Values estimated by a neural network for possibly hypothetical materials

According to ML-RPBE, the (110) surface of CaNd2O6 (space group P42/mnm) has a RPBE adsorption energy of C of 3.18 eV.
According to an ML model of the study of adsorption in HSE06 (starting from r²SCAN's structures), the (101) surface of Y2B4Ge (space group Pbam) has an adsorption energy E_ads of O at the HSE06 level of -2.39 eV.
At the ML model of the study of adsorption in HSE06 (starting from r²SCAN+rVV10's structures) level, the (221) surface of Pt5ZnC2 (space group Cmmm) shows an adsorption energy E_ads of S at the HSE06 level of -1.51 eV.
At the ML model of the study of adsorption in HSE06+D4 (starting from r²SCAN's structures) level, the (100) surface of TcCu2 (space group Immm) shows a HSE06-D4 E_ad of H of -0.76 eV.
At the ML model of the study of adsorption in HSE06 (starting from r²SCAN's structures) level, the (010) surface of IrPdC (space group Fdd2) shows an adsorption energy E_ads of S at the HSE06 level of -1.63 eV.
At the ML model of the study of adsorption in HSE06 (starting from r²SCAN's structures) level, the (0001) surface of KAg2 (space group P63/mmc) shows an adsorption energy E_ads of H at the HSE06 level of -0.16 eV.
At the ML model of the study of adsorption in HSE06 (starting from r²SCAN's structures) level, the (101) surface of InSiP3 (space group Pnma) shows an adsorption energy E_ads of CO calculated with the HSE06 hybrid functional of -0.51 eV.
According to ML-RPBE, the (001) surface of Mo3Al2Si4 (space group C2) has a RPBE adsorption energy of H of -0.33 eV.